Estimates from a network trained on simulations for known or invented materials:

Q: What does ML-HSE give for Co2GeTe5 [P21/c]?
A: The predicted band gap is 0.00 eV.

Q: What does ML-HSE give for MgAs2Se4 [C2/m]?
A: The predicted band gap is 1.24 eV.

Task: estimate the ML-HSE result for BaWS3F2 [Pmmn].
Answer: predicted band gap 2.28 eV

Q: What does ML-HSE give for Bi7Ta3O18 [P1]?
A: The predicted band gap is 3.59 eV.

Q: What does ML-HSE give for Zn4Ga2Co2TeO11 [R3]?
A: The predicted band gap is 2.52 eV.

Task: estimate the ML-HSE result for B16H28O2S2Si4 [P-1].
Answer: predicted band gap 4.98 eV

Task: estimate the ML-HSE result for InGa13Ge2Se23 [I-42d].
Answer: predicted band gap 1.67 eV

Task: estimate the ML-HSE result for Na5LiMg3H22Rh4 [P-1].
Answer: predicted band gap 2.25 eV

Q: What does ML-HSE give for Rb2Mn3S4 [Ibam]?
A: The predicted band gap is 3.55 eV.

Task: estimate the ML-HSE result for Cs3Bi(BO3)2 [P-3m1].
Answer: predicted band gap 3.79 eV

Q: What does ML-HSE give for TlMgAsCl6 [P3221]?
A: The predicted band gap is 3.97 eV.

Q: What does ML-HSE give for Ca3Pb2PtO9 [P-3m1]?
A: The predicted band gap is 1.17 eV.

Task: estimate the ML-HSE result for Li2ZnSBr2 [Cmc21].
Answer: predicted band gap 4.80 eV

Q: What does ML-HSE give for Ca6Bi2NS [Fm-3m]?
A: The predicted band gap is 0.00 eV.

Task: estimate the ML-G0W0 with spin-orbit coupling result for Ba11HfZr7FeO29 [Pnn2].
Answer: predicted band gap 2.58 eV

Q: What does ML-HSE give for SbAuBi [F-43m]?
A: The predicted band gap is 0.00 eV.